Rough figures, taken from calculations and perturbed at random

Crystal & Symmetry & Case & Theory & Remark & Result \\
\hline
HfO2 & Pca21 & C on O's site next to Sr on Hf's site & approximate HSE06 & - & transition level above valence band (-1/-2) 3.7 eV \\
InP & - & (Se$_{\mathrm{P}}$–V$_{\mathrm{P}}$) defect complex & approximate HSE06 & at or just beyond a band edge in HSE06 & transition level above valence band (+4/+2) -0.2 eV \\
HfZrO$_{4}$ & No. 7 & (Sc$_{\mathrm{Hf}}$–V$_{\mathrm{O}}$) defect complex, an ordered alloy & approximate HSE06 & - & transition level above valence band (-1/-2) 5.32 eV \\
α-Al2O3 & R-3c & Zr on Al's site next to Zr on Al's site & approximate HSE06 & - & transition level above valence band (0/-1) 6.59 eV \\
4H-SiC & - & (B$_{\mathrm{Si}}$–Mg$_{\mathrm{Si}}$) defect complex & approximate HSE06 & B_Si–Mg_Si can rearrange into a lower defect & transition level above valence band (+1/0) 0.33 eV \\
zinc-blende CdTe & F-43m & Ag on Cd's site next to P on Te's site & approximate HSE06 & the host may rearrange around Ag_Cd–P_Te(0) & transition level above valence band (+2/0) 0.65 eV \\
InGaZnO$_{4}$ & No. 10 & (N$_{\mathrm{O}}$–V$_{\mathrm{Ga}}$) defect complex, an ordered alloy & approximate HSE06 & the host may rearrange around N_O–v_Ga(0) & transition level above valence band (0/-3) 2.72 eV \\
ZrSiO4 & I41/amd & F on O's site next to F on O's site & approximate HSE06 & F_O–F_O(0) has rearranged away from the named sites; the host may rearrange around F_O–F_O(0); the host may rearrange around F_O–F_O(-1) & transition level above valence band (0/-1) 5.97 eV \\